Surrogate-model predictions

When a nearest-neighbor N_i–V_Hf pair in baddeleyite-type HfO2 is calculated with surrogate HSE, the complex binding energy for V_Hf× + N_i••• ⇌ (V_Hf–N_i)••• (isolated defects minus complex) is 3.47 eV.

We ran ML-HSE on N_i diffusion in Si (charge state 0) and found that its migration barrier is 1.09 eV.

We ran ML-predicted HSE on a nearest-neighbor Se_O–Hf_O pair in HfZrO4 [Pc, no. 7] (long-range-ordered alloy) (remark: shallow levels aren't counted) and found that its (-/2-) charge transition level above the VBM is 5.07 eV.

When a nearest-neighbor Li_Al–As_Al pair in alpha-Al2O3 [R-3c, no. 167] is calculated with ML-estimated HSE (remark: shallow levels aren't counted), the (2+/+) charge transition level above the VBM is 0.54 eV.